| crystal | symmetry | functional | estimated offset of the absorption onset above the band gap [eV] |
|---|---|---|---|
| CaBiAgS3 | P2_1/m, monoclinic | ML-r²SCAN shifted to the HSE06 gap + spin-orbit coupling | 0.363 |